{"compound": "Ca3Ga2Sb4", "space_group": "C2/c", "method": "ML-r²SCAN+rVV10", "shear wave velocity [km s⁻¹]": 2.2}
{"compound": "CaNiTeO6", "space_group": "P312", "method": "ML-r²SCAN+U", "piezoelectric voltage constant g_33 maximized over crystal orientation [mV m/N]": 25}
{"compound": "Sc12YIn3", "space_group": "P4/mmm", "method": "ML-r²SCAN", "electrical resistivity times electron mean free path (ρ·λ) for transport along the best axis [×10⁻¹⁶ Ω m²]": 27}
{"compound": "RbCaYBr6", "space_group": "P-31c", "method": "ML-r²SCAN+rVV10", "formation energy per atom including spin-orbit coupling [eV/atom]": -2.2}
{"compound": "GaV3O9", "space_group": "C2/c", "system": "at 300 K", "method": "ML-r²SCAN+U", "median group velocity of heat-carrying phonons [km s⁻¹]": 2.4}
{"compound": "Pa2Au3PdGe4", "space_group": "P-4m2", "method": "ML-r²SCAN", "Im ε_inter at ħω = 3 eV": 14}
{"compound": "ZnCuAl", "space_group": "Cmcm", "method": "ML-r²SCAN", "universal anisotropy index A^U": 1.0}
{"compound": "Li6Nb5SbF36", "space_group": "P3", "method": "ML-r²SCAN+rVV10", "K [GPa]": 21}
{"compound": "C28B18N6", "space_group": "P-1", "method": "ML-r²SCAN + spin-orbit coupling", "band gap E_g including spin-orbit coupling (r2SCAN) [eV]": 0.5}
{"compound": "Cl4CrAlO6", "space_group": "C2", "method": "ML-r²SCAN+U shifted to the HSE06 gap", "zero-frequency electronic refractive index": 1.8}
{"compound": "Ba12Au3VO28", "space_group": "P1", "method": "ML-r²SCAN", "E(lowest non-FM order) − E(FM) [meV per magnetic atom]": -1}
{"compound": "InAs/GaAsSb (81.25% Sb) grown on Hg0.5Cd0.5S(110)", "method": "ML-HSE06 + spin-orbit coupling", "estimated E_g(second layer) [eV]": 0.62}
{"compound": "Ca2Rh3ZnP4", "space_group": "P-4m2", "method": "ML-r²SCAN", "light transmittance τ_v of a 10 nm layer [%]": 48}
{"compound": "LiCaTa2O4F", "space_group": "P-6c2", "method": "ML-r²SCAN shifted to the HSE06 gap", "Abbe number": 9}
{"compound": "Nb2F3Ge", "space_group": "P63/mmc", "method": "ML-r²SCAN", "lowest volume plasmon energy E_p [eV]": 9}
{"compound": "La2Ta5CrC3N3", "space_group": "P2", "method": "ML-r²SCAN+rVV10", "J_s [T]": 0.00}